W₃Si on a HfO₂ substrate was studied in ML-DFT (r2SCAN) (remark: a learned potential made the glass), where its W_sep (unrelaxed) equals 2.1 J/m2.